# ML estimates for known or invented materials

ordered Ge0.5Si0.5ZnN2(101) (space group I-42m, tetragonal), from the bulk band edges by ML-r2SCAN -> valence band maximum below the vacuum level 6.0 eV